Machine-learning estimates, not calculations

Formula; Space group; Case; Theory; Remark; Result
4H-SiC; -; Au_C-P_Si complex; surrogate HSE06; shallow levels aren't counted; -1/-2 thermodynamic level (from VBM) 2.62 eV
monoclinic HfO2; P21/c; F on O's site next to interstitial Li; ML-HSE06; -; binding energy (positive if they attract) (Fermi level at mid-gap) -0.19 eV